# Predictions of a model fitted to DFT for possibly hypothetical materials

| Formula | Symmetry | Functional | Result |
|---|---|---|---|
| Rh5AuMn4 | P4/mmm | ML-r2SCAN meta-GGA | lightness in the CIE L*a*b* color space 80 |
| In6Rh8Sn | R-3, #148 | ML-r2SCAN meta-GGA | minimum unscreened plasma energy over polarizations 3.6 eV |
| lanthanum yttrium oxide (LaYO3) | P-1, #2 | ML-r2SCAN shifted to the HSE06 gap | estimated absorption edge offset above Eg 0.32 eV |
| Ca2MnNb2O8 | C2, #5 | ML-r2SCAN+U | Debye temp. 434 K |
| Sr2YGaS5 | Cmc21, #36 | ML-r2SCAN meta-GGA | largest piezoelectric shear constant d 7 pC/N |
| SrNi2 | Imma, #74 | ML-r2SCAN meta-GGA | total solar absorptance of an opaque surface 44 % |
| Sr3CaBe2Si2O10 | P21212, #18 | ML-r2SCAN meta-GGA | Poisson's ratio 0.25 |
| Ca2CoNiSn2 | P3m1 | ML-r2SCAN meta-GGA | N(EF) with SOC 0.53 per eV per atom |
| Hf7WO16 | C2/c, #15 | ML-r2SCAN shifted to the HSE06 gap | estimated absorption edge offset above Eg 0.61 eV |
| Rb2SnTeS2 | C2/m, #12 | ML-r2SCAN+rVV10 shifted to the HSE06 gap | direct absorption edge (α = 1 μm⁻¹) 2.8 eV |
| Y2Sr9Sc | P4/mmm, #123 | ML-r2SCAN meta-GGA | interconnect figure of merit ρλ 48 ×10⁻¹⁶ Ω m² |
| Cs4K2CdSi2O8 | P42/mnm, #136 | ML-r2SCAN meta-GGA | electron density-of-states effective mass 0.5 mₑ |
| Tl3MnH7 | P4/mbm, #127 | ML-r2SCAN+U and HSE06 | electronic part of the polarisability (αel) 21 Å³ per formula unit |
| S2BiF8 | Imm2 | ML-r2SCAN meta-GGA | cohesive energy Ec 3.4 eV/atom |
| Ba2AlTe4 | P21/m, #11 | ML-r2SCAN+rVV10 | magnetic moment per atom 0.00 μ_B/atom |
| Sr2PtAl3 | Fmmm, #69 | ML-r2SCAN meta-GGA | cohesive energy Ec 3.9 eV/atom |